Estimated by a model fitted to DFT

Calculations on a complex of Cd replacing an Al atom and substitutional Ti on the Al sublattice in alpha-Al2O3 (R-3c) with ML-predicted HSE06 yield a binding energy (positive if they attract) (Fermi level at the conduction band's bottom) of -0.37 eV.
With surrogate HSE06, we obtain for the Ca_Hf-Ta_Hf complex in polar orthorhombic HfO2 (Pca21) (remark: shallow levels aren't counted) a -5/-6 level below the conduction band minimum of 0.21 eV.